Estimates for ideal, clean interfaces

Formula & Method & Remark & Interface separation energy [J/m^2] \\
\hline
film of Ta$_4$N$_5$(001) (I4/m) on TiAlN$_2$(001) (P4/mmm) [rock salt (100)] & ML-r²SCAN+rVV10 & - & 2.47 \\
I4/mmm WSi2(101) on P6/mmm YSi2(10-11) & ML-r²SCAN+rVV10 & - & 2.03 \\
film of ZrS$_3$(001) (P2$_1$/m) on NaYS$_2$(10-14) (R-3m) & ML-r²SCAN+rVV10 & - & 0.34 \\
film of NiSb$_2$(010) (Pnnm) on TaIr$_3$(100) (Pm-3m) & ML-r²SCAN+rVV10 & - & 3.17 \\
film of NiSb$_2$(101) (Pnnm) on InGaSb$_2$(001) (P-4m2) [zincblende (100)] & ML-r²SCAN+rVV10 & this method failed a lab check: work of separation & 1.06 \\
film of TiRu(110) (Pm-3m) on Ta$_6$S(10-1) (C2/c) & ML-r²SCAN+rVV10 & - & 4.06 \\
film of TiO$_2$(101) (I4$_1$/amd) on GeTe(110) (Fm-3m) & ML-r²SCAN+rVV10 & - & 0.36 \\
I41/a SrZnF4(112) on R-3m Ba2PCl(0001) & ML-r²SCAN+rVV10 & - & 0.6 \\
P213 PdGa(100) on Fd-3m Y2Ti2O7(100) & ML-r²SCAN+rVV10 & this method failed a lab check: work of separation & 0.95 \\
film of Co$_2$MnSn(111) (Fm-3m) on SiO$_2$(10-10) (P3$_2$21) & ML-r²SCAN+rVV10 & this method failed a lab check: work of separation & 2.69 \\
hexagonal BaNiO3 (10-10) on an α-Cr2O3 (0001) substrate & ML-r²SCAN+rVV10 & - & 1.21 \\
film of InBr(010) (Cmcm) on Te$_2$SO$_7$(010) (Pmn2$_1$) & ML-r²SCAN+rVV10 & - & 0.19 \\
film of Cu(100) (Fm-3m) on Sr$_4$As$_2$O(101) (I4/mmm) & ML-r²SCAN+rVV10 & this method failed a lab check: work of separation & 1.34 \\
film of NbIr$_3$(100) (Pm-3m) on Mo(110) (Im-3m) & ML-r²SCAN+rVV10 & - & 5.79 \\
film of B$_2$O$_3$(01-11) (P3$_1$21) on SrAgP(10-14) (P6$_3$/mmc) & ML-r²SCAN+rVV10 & - & 0.66 \\
film of LiZnP(110) (F-43m) on BAs(110) (F-43m) & ML-r²SCAN+rVV10 & - & 0.93 \\